ML estimates for possibly hypothetical materials (not first-principles results)

Calculations on LiNdW2O8 (I-4) with ML-r²SCAN with spin–orbit coupling yield an energy separation of the spin-split conduction bands of 2.1 meV.
With ML-r²SCAN with spin–orbit coupling, we obtain for Bi₂Ti₅Rb₂Cs₃Sb₃O₂₀ (P2₁) an energy separation of the spin-split conduction bands of 5.2 meV.